Surrogate-model predictions

According to ML-estimated HSE06, a complex of lithium in place of one hafnium atom and a missing hafnium atom in HfO2 [Pca21] has a binding energy of the neutral pair of 1.51 eV.